Estimates, from a fitted model

Per our discussion, monoclinic Br2.91GaI0.09 (P21/c, no. 14) has an ML-estimated band gap of 4.1 eV.